Estimates, from a fitted model

# ML-estimated energy gap [eV]; ML-estimated enthalpy of formation [eV/atom]; ML-estimated room-temperature thermal conductivity [W/(m K)]; ML-estimated volume per atom [Å³]; ML-estimated Debye temperature [K]
barium aluminum molybdenum oxide (Ba2AlMoO6) (Fm-3m, no. 225) is 1.33 -2.95 4.20 12.42 512
Rb0.88Li0.12AsSe2 is 1.70 -0.68 0.69 30.7 151
Ca3Al0.05Ga1.95Ge3O12 is 5.01 -2.60 5.1 11.48 588
RbCeGeS4 is 2.63 -1.55 1.07 26.9 217
Ca3Nd2O6 is 5.16 -3.48 2.22 15.02 445
potassium cadmium tin telluride (K2CdSnTe4) is 1.35 -0.72 0.64 33.9 143
Cs2SnI4.94Cl1.06 is 1.51 -1.18 0.395 42.1 101
BaAg6Sn3Se10 is 0.91 -0.52 0.271 25.9 168